A fitted model's guesses for known or invented materials (not calculations)

With ML-r2SCAN+U, we obtain for FeTeF6 (R-3, No. 148) a hole mass of 13 m_e.
With ML-r2SCAN+rVV10, we obtain for the Ta-terminated TaN(10−11) (tungsten carbide type)/CuAu(101) interface (remark: this method failed a lab check) a work of separation of 3.6 J/m².
Calculations on zirconium silicon oxide glass (Zr0.61Si0.39O2) with ML-r2SCAN+rVV10 (remark: a learned potential made the glass) yield a formation energy of -3.4 eV/atom.
Calculations on K6Pt3I2Br5F15 (I4mm, No. 107) with ML-r2SCAN+rVV10 yield a mean electron mass of 1.1 electron masses.
With ML-r2SCAN+rVV10, we obtain for MoP(10-11) (P-6m2)/Y2MoO6(100) (C2/c) (remark: this method failed a lab check) a work of separation of 1.4 J/m².
With ML-r2SCAN+rVV10, we obtain for RbAlF4(100) (P4/mbm)/ZrGeO4(001) (I4_1/a) (remark: this method failed a lab check) a work of separation of 0.6 J/m².
With ML-HSE06 with spin–orbit coupling, we obtain for MgS/Hg0.1875Zn0.5Cd0.3125Se on InP(110) (remark: this method failed a lab check) an electron barrier from the first layer into the second of -1.3 eV.
Calculations on Rb2SrCd2O4 (C2/m, No. 12) with ML-r²SCAN (remark: without LO-TO splitting) yield a top optical phonon of 536 cm⁻¹.
Calculations on niobium germanium oxide glass (Ge/(Nb+Ge) = 0.28) with ML-r2SCAN with HSE06's shift (remark: a learned potential made the glass; this method failed a lab check) yield an estimated Tauc gap of 4.4 eV.
Calculations on NbOF3 (P-421m) (at 300 K) with ML-r2SCAN+rVV10 yield an isotopically pure lattice thermal conductivity of 2.8 W/(m K).
Calculations on Rb2Li2HfSe4 (C2/m, No. 12) with ML-r2SCAN+rVV10 yield a mean electron mass of 0.5 electron masses.
Calculations on Ba5Hg3O (P4/nmm, No. 129) with ML-r²SCAN yield a plasma frequency of 2.1 eV.